crystal	symmetry	method	bulk modulus B [GPa]
Al6TiZr2Lu	#163	ML-r2SCAN meta-GGA	104
Sc5SbP4	#12	ML-r²SCAN+rVV10	96
VB4O7	#63	ML-r²SCAN+U	227
BiAlGa2O6	#2	ML-r2SCAN meta-GGA	143